Estimated by a model fitted to DFT

* Al, Ga on Al moving with a neighbouring V_Al, fcc: ML-estimated r2SCAN energy barrier for diffusion (excluding formation) 0.82 eV
* monoclinic HfO2 (space group P21/c), I on O's site next to Na on Hf's site: ML-predicted HSE06 (remark: shallow levels aren't counted) transition level above valence band (+2/0) 1.53 eV